According to ML-r2SCAN meta-GGA, TlMg in contact with ZrO2 (remark: a learned potential made the glass) has a unrelaxed work of separation of 1.64 J/m².
At the ML-r²SCAN+rVV10 with HSE06 band edges level, Pm-3m MgAu(111)/Pnnm In4Te3(100) (remark: this method failed a lab check) shows an electron barrier of 0.17 eV.
At the ML-r²SCAN+rVV10 level, the P31c Si3N4(10-10)/I-42m Cu2CdSnS4(001) interface (remark: this method failed a lab check) shows a work of separation of 1.32 J/m².
According to ML-r2SCAN meta-GGA, KTa(AsO4)2 (P4/m, #83) has a formation energy of -1.98 eV per atom.
According to ML-r2SCAN meta-GGA, Mg6Ga18MoAu9C2 (P4/mmm, #123) has a predicted band gap of 0.00 eV.
According to ML-r²SCAN+rVV10 with HSE06 band edges, the I-42m Ag2ZnSnS4(001)/P-3m1 Li2CeP2(0001) heterointerface has a valence offset (film less substrate) of -0.42 eV.
At the ML-HSE06 hybrid DFT level, the (021) surface of MgHg2S3 (Cc) (from the bulk band edges) shows an ionization potential of 6.59 eV.
According to ML-r²SCAN+rVV10 on a learned potential's paths, O migration by the interstitial mechanism in Sn2O3 (Pnma) (path: the easiest) has a migration barrier of 0.73 eV.
At the ML-RPBE level, VCoGe(210) (Pnma, #62) shows an adsorption energy of O by RPBE of -0.66 eV.
At the ML-r²SCAN+rVV10 with HSE06 band edges level, P6_3/mmc Ti(0001)/P3_121 Te(10-10) (remark: this method failed a lab check) shows an electron barrier of 0.33 eV.
At the ML-r²SCAN+U level, CuSnO3 (Im-3) shows a bulk modulus of 199 GPa.
According to ML-r2SCAN meta-GGA, Ga3SiCN3 (Pm) has a bulk modulus of 208 GPa.
At the ML-RPBE level, Mn3Cu6Pb(001) (C2/m, #12) shows an adsorption energy of H by RPBE of 0.12 eV.
According to ML-r2SCAN meta-GGA, RbCuSe (Pnma, #62) has a hole mass of 2.02 m_e.
According to ML-r²SCAN+rVV10, the Pb(001)/fluorite-type BaF2(111) interface (remark: this method failed a lab check) has a work of separation of 0.26 J/m².
According to ML-HSE06 hybrid DFT, Cs3Rb2ScBr8 (P-1, #2) has a predicted band gap of 4.73 eV.